Estimated by a model fitted to DFT

Calculations on a single O interstitial immediately neighbouring the Li-on-Hf substitution in HfO2 in Pca21 with ML-HSE06 yield a complex binding energy, Li_Hf(0) + O_i(0) → Li_Hf–O_i(0) of 1.77 eV.
With surrogate HSE06, we obtain for Cu at an interstitial site and Ga substituting for Zr on neighbouring sites in monoclinic ZrO2 an energy released by the reaction Ga_Zr(0) + Cu_i(+2) → Ga_Zr–Cu_i(+2) of 1.11 eV.